# Neural-network predictions for materials that may not exist

Compound, Symmetry, Theory, Static dielectric constant
orthorhombic FeO3Sc, "Pnma, No. 62", ML-r²SCAN+U and HSE06, 30.8